Estimated by a model fitted to DFT

* orthorhombic WTe$_{2}$(001) on top of hexagonal SrAg$_{5}$(11-21): ML-r²SCAN+rVV10 ideal work of separation 0.86 J m⁻²
* I4/mmm Na2HgO2(001) on P42/mnm SnO2(100): ML-r²SCAN+rVV10 ideal work of separation 0.39 J m⁻²